Surrogate-model predictions

Formula; Functional; Remark; Result
Ti(0001) (P6_3/mmc)/NiF2(110) (P4_2/mnm); surrogate r2SCAN+rVV10; this method failed a lab check: work of separation; ideal work of separation (W_sep) 1.71 J m⁻²
Os(0001)/Ni2Si(100) stack; surrogate r2SCAN+rVV10; this method has passed no lab check, and failed one on pairs that react; separation work 4.42 J m⁻²